Surrogate-model predictions for real and hypothetical materials (not simulated directly).

Task: estimate the ML-r2SCAN with HSE06 band edges result for a N vacancy defect (VN) in H₆NCl₃ (space group Ibca) (in the growth environment that most promotes this defect) (remark: further charges may be stable).
Answer: formation energy with Fermi level in mid gap 2.15 eV

Task: estimate the ML model of the study of a defect (r2SCAN, against HSE06's band edges) result for interstitial Mg (Mgᵢ) in zinc metatitanate (space group R-3) (remark: further charges may be stable).
Answer: defect's formation energy in mid-gap, under the growth that favours it 0.08 eV

Task: estimate the ML-r2SCAN with HSE06 band edges result for a S vacancy defect (VS) in NdCuS₂ (space group P2₁/c) (in the growth environment that most promotes this defect) (remark: further charges may be stable).
Answer: formation energy with Fermi level in mid gap 2.56 eV

Task: estimate the ML-r2SCAN with HSE06 band edges result for Al on the Zn site (AlZn) in Zn₃HgTeO₃ (space group P2₁) (in the growth environment that most promotes this defect) (remark: further charges may be stable).
Answer: formation energy with Fermi level in mid gap 0.31 eV

Q: What does an ML model of the study of a defect (r2SCAN, against HSE06's band edges) give for N on the S site (NS) in Mg₂ZnS₃ (space group Cc) (remark: further charges may be stable)?
A: The defect's formation energy in mid-gap, under the growth that favours it is 1.79 eV.

Q: What does an ML model of the study of a defect (r2SCAN+rVV10, against HSE06's band edges, with one trapped carrier's self-interaction removed) give for Bi on Zn's site in RbErZnSe3 (space group Cmcm) (remark: further charges may be stable)?
A: The defect's formation energy in mid-gap, under the growth that favours it is 1.19 eV.

Task: estimate the ML-r2SCAN with HSE06 band edges result for Br on the O site (BrO) in Pb₃ZrTi₂O₉ (space group Cm) (in the growth environment that most promotes this defect) (remark: further charges may be stable).
Answer: formation energy with Fermi level in mid gap 1.79 eV

Q: What does ML-r2SCAN with HSE06 band edges give for a Eu vacancy defect (VEu) in Eu(OH)₂Cl (space group P2₁/m) (in the growth environment that most promotes this defect) (remark: further charges may be stable)?
A: The formation energy with Fermi level in mid gap is 3.36 eV.